Estimated by a model fitted to DFT

{"formula": "hexagonal BeO(11-20)/monoclinic LuNbO4(110)", "xc": "ML-r²SCAN+rVV10", "interface separation energy [J/m²]": 1.1}
{"formula": "Pm-3m ZrIr3(100) on P63/mmc MoS2(0001)", "xc": "ML-r²SCAN+rVV10", "remark": "this method failed a lab check: work of separation", "interface separation energy [J/m²]": 2}
{"formula": "I41md TaP(101) on Fm-3m NaI(100)", "xc": "ML-r²SCAN+rVV10", "remark": "this method failed a lab check: work of separation", "interface separation energy [J/m²]": 0.4}
{"formula": "cubic LuPd(100)/orthorhombic antiperovskite Sr3SiO(010)", "xc": "ML-r²SCAN+rVV10", "remark": "this method failed a lab check: work of separation", "interface separation energy [J/m²]": 1.4}